According to ML-r2SCAN+rVV10, GeS2 (Fdd2) has an estimated Eg^dir (with SOC) of 2.87 eV.

According to ML-r2SCAN + spin-orbit coupling, Si5H6AgClN4O6 (P-1) has a coefficient α of the SOC-induced valence-band spin splitting of 0.0000 eV Å.

At the ML-DFT (r2SCAN) level, CuIn7Zn6Sr4Ge2 (P-4m2) shows an electronic DOS at the Fermi energy of 0.347 per eV per atom.

At the ML-r2SCAN shifted to the HSE06 gap level, Np2Pu2PoO10 (R3m) shows a birefringence Δn at long wavelengths of 0.076.